Crystal; Space group; Case; Functional; Antisite pair formation energy (nearby sites) [eV]
Hf2 N2 S1; P4332; N_S + S_N antisite pair, charge: 0; ML-r²SCAN; 3.94
C1 Mn1 O5; P1; O_C + C_O antisite pair, charge: 0; ML-r2SCAN+U; 4.11
Al4 Y3; Cmcm; Al_Y + Y_Al antisite pair, charge: 0; ML-r²SCAN; 2.32
Al2 As4 Cd1 Ti1; I-4; Al_Ti + Ti_Al antisite pair, charge: 0; ML-r²SCAN; 0.27
Ga7 Si1; P-43m; Ga_Si + Si_Ga antisite pair, charge: 0; ML-r²SCAN; 0.00
α-Co2Si; -; Co_Si + Si_Co antisite pair, charge: 0; ML-r²SCAN; 1.55
Fe9 Ge8 Ni2 Sr3 Y3; Immm; Ni_Ge + Ge_Ni antisite pair, charge: 0; ML-r²SCAN; 1.05
Ti3CdB5; P-3m1; Ti and B on each other's sites, charge: 0; ML-r²SCAN; 5.16
Cd1 In1 Sr1; C2/m; Sr_Cd + Cd_Sr antisite pair, charge: 0; ML-r²SCAN; 1.53
Pt5 Rh2; C2/m; Pt_Rh + Rh_Pt antisite pair, charge: 0; ML-r²SCAN; 0.03
O3 Rh1 Sr1; Cmcm; Sr_Rh + Rh_Sr antisite pair, charge: 0; ML-r²SCAN; 4.82
Ni15VSi8O32; Cm; V and Ni on each other's sites, charge: 0; ML-r2SCAN+U; 1.17
B2 N2 Ni1 Rh1 Y2; P-4m2; N_Ni + Ni_N antisite pair, charge: 0; ML-r²SCAN; 4.06
Cr1 O5 Sn2; P21/c; Sn_Cr + Cr_Sn antisite pair, charge: 0; ML-r2SCAN+rVV10; 0.33
Al1 Rh6 V1; P4/mmm; Rh_Al + Al_Rh antisite pair, charge: 0; ML-r²SCAN; 0.40
Ge2 Pt5 Rb1; Immm; Rb_Pt + Pt_Rb antisite pair, charge: 0; ML-r²SCAN; 4.01
Ir4 Si12 Y3; Cmce; Ir_Si + Si_Ir antisite pair, charge: 0; ML-r²SCAN; 1.93
Bi2OSe2; P4/nmm; O and Se on each other's sites, charge: 0; ML-r2SCAN+rVV10; 2.26
KNa7Fe8Ge8; P1; Ge and Fe on each other's sites, charge: 0; ML-r²SCAN; 1.39
Sc2Zn5Ga; Cmcm; Ga and Sc on each other's sites, charge: 0; ML-r²SCAN; 1.69
O6 Sr4 Te1; R-3c; Te_Sr + Sr_Te antisite pair, charge: 0; ML-r²SCAN; 3.09
Cu1 Si1 Y2; P21/m; Cu_Si + Si_Cu antisite pair, charge: 0; ML-r²SCAN; 0.55
Ba4 Pd1 Pt1; C2/m; Pt_Pd + Pd_Pt antisite pair, charge: 0; ML-r²SCAN; 0.02
MnCoGa; I-4m2; Mn and Co on each other's sites, charge: 0; ML-r²SCAN; 0.27
Cd2 Ge1 P4; Pnma; Cd_Ge + Ge_Cd antisite pair, charge: 0; ML-r²SCAN; 1.89
MgGeO3; R-3; Mg and Ge on each other's sites, charge: 0; ML-r²SCAN; 2.05
B2 In1 La1; Pmma; In_B + B_In antisite pair, charge: 0; ML-r²SCAN; 3.40
Al1 As1; F-43m; As_Al + Al_As antisite pair, charge: 0; ML-r²SCAN; 3.39
La1 P1 Te1; Pnma; P_Te + Te_P antisite pair, charge: 0; ML-r²SCAN; 1.25
Ba4 S13 Y6; Iba2; Ba_Y + Y_Ba antisite pair, charge: 0; ML-r²SCAN; 1.26
Au1 Fr2 I1; P4/mmm; Au_Fr + Fr_Au antisite pair, charge: 0; ML-r2SCAN+rVV10; 2.11
Ta1 Tl6 V1; P42/nmc; V/Tl site exchange, charge: 0; ML-r²SCAN; 1.56